# Approximate values from a learned model (not first-principles results)

[ML-DFT (r2SCAN)] orthorhombic rubidium phosphate (space group Pnma): maximum phonon gap = 369 cm⁻¹
[ML-DFT (r2SCAN)] orthorhombic BaAl2SiO3N2 (space group P212121): maximum phonon gap = 50 cm⁻¹
[ML-r2SCAN+rVV10] tetragonal RbGaTe2 (space group I4/mcm): maximum phonon gap = 21 cm⁻¹
[ML-DFT (r2SCAN)] monoclinic Gd2Cr2S2O15 (space group C2/m): maximum phonon gap = 282 cm⁻¹
[ML-DFT (r2SCAN)] La4NiOSe6 (space group P63mc): maximum phonon gap = 88 cm⁻¹
[ML-DFT (r2SCAN)] tetragonal PbHfO4 (space group I41md): maximum phonon gap = 30 cm⁻¹
[ML-DFT (r2SCAN)] InBi3 (space group R-3): maximum phonon gap = 3 cm⁻¹
[ML-DFT (r2SCAN)] YPtGe2 (space group Immm): maximum phonon gap = 3 cm⁻¹
[ML-DFT (r2SCAN)] orthorhombic CsBaNbP (space group Fmm2): maximum phonon gap = 88 cm⁻¹
[ML-r2SCAN+U+rVV10] cubic Cs2MnCl6 (space group Fm-3m): maximum phonon gap = 66 cm⁻¹
[ML-DFT (r2SCAN)] cubic Ir3Ge7 (space group Im-3m): maximum phonon gap = 0 cm⁻¹
[ML-DFT (r2SCAN)] orthorhombic LaRh (space group Pmma): maximum phonon gap = 0 cm⁻¹